Calculated results with some random noise added

## w-aluminum nitride, Be atom occupying an Al lattice site adjacent to a Zn atom occupying an Al lattice site
approximate HSE06 results
(-1/0) charge transition level below the CBM: 5.25 eV

## wurtzite gallium(III) nitride, As atom occupying a N lattice site adjacent to a C atom occupying a N lattice site
approximate HSE06 results
(+2/+3) charge transition level below the CBM: 3.44 eV

## 2H-tungsten disulphide, sulfur–tungsten divacancy
approximate HSE06 results
remark: a lower state of v_S–v_W(-1) may be missing
(-2/-1) charge transition level below the CBM: 0.66 eV

## beta-gallium(III) oxide (C2/m), Cl atom occupying an O lattice site adjacent to a Fe atom occupying a Ga lattice site
approximate HSE06 results
(0/+1) charge transition level below the CBM: 1.36 eV

## zinc blende ZnS, Cl atom occupying a S lattice site adjacent to a Zn monovacancy
approximate HSE06 results
remark: the host may rearrange around Cl_S–v_Zn(+1)
(-1/+1) charge transition level below the CBM: 3.3 eV

## monoclinic zirconium dioxide (P2$_1$/c), Al atom occupying a Zr lattice site adjacent to a Ca atom occupying a Zr lattice site
approximate HSE06 results
remark: the host may rearrange around Al_Zr–Ca_Zr(-1)
(-3/-1) charge transition level below the CBM: 3.35 eV